Estimates from a network trained on simulations

ML-r²SCAN with hybrid band edges predicts that a-Y0.6Ta0.4O1.16N0.5/gallium nitride (remark: a learned potential made the glass; this method failed a lab check) has a CBO (Y0.6Ta0.4O1.16N0.5 relative to GaN) of 1.05 eV.